Estimates from a network trained on simulations for possibly hypothetical materials (not simulated directly):

ML-r2SCAN+rVV10 with HSE06 band edges run on P-6m2 WC(10-10) on Fd-3m Si(100) (remark: this method failed a lab check) finished: electron injection barrier = 0.50 eV
ML-r2SCAN+rVV10 run on HfZrO4(001) (P21) [ferroelectric hafnia (100)]/4H SiC(10-10) stack, lattice match 3 (remark: this method failed a lab check) finished: interface separation energy = 2.25 J/m²
ML-r2SCAN run on GaPaV2O8 (Cmmm), (010) surface finished: surface energy per unit area = 0.66 J/m²
ML-r2SCAN run on tetragonal Zn2V (I4/mcm), vanadium–zinc anti-site defect pair, charge: 0 finished: defect formation energy E_form of a closely spaced antisite pair = 1.22 eV
ML-r2SCAN+rVV10 run on GeTe2 homobilayer (remark: this method failed a lab check) finished: separation work = 0.334 J/m²
ML-r2SCAN+rVV10 run on orthorhombic TlScSiSeS3 (P212121), (001) face finished: surface energy per unit area = 0.26 J/m²
ML-DD-RSH-CAM run on Li3NbO4 (I-43m), interstitial H (remark: further charges may be stable) finished: (+1/0) defect level above the top of the valence band = 5.50 eV
ML-r2SCAN, averaged at 300 K, over all directions run on orthorhombic disilicon dinitride oxide (Cmc21) finished: average hole effective mass = 2.10 m_0
ML-r2SCAN with hybrid band edges run on amorphous Y2Zn2O5/ML MoS2 (remark: a learned potential made the glass; this method failed a lab check) finished: conduction band lineup (insulator measured from the semiconductor) = 2.18 eV
ML-HSE06 on a learned potential's paths run on monoclinic Sr2PdZrO6 (P21/c), oxygen diffusion via vacancies, ion charge: -2, path: the easiest finished: barrier height for migration = 0.99 eV
ML-r2SCAN+rVV10 run on orthorhombic ZnLuSbSe (Pmn21), temperature: 300 finished: κL (avg., isotopically pure, 300 K, r2SCAN-BTE) = 3.3 W/m-K
ML-r2SCAN run on CsAl(SeO4)2 (C2/m) finished: predicted bandgap energy = 4.31 eV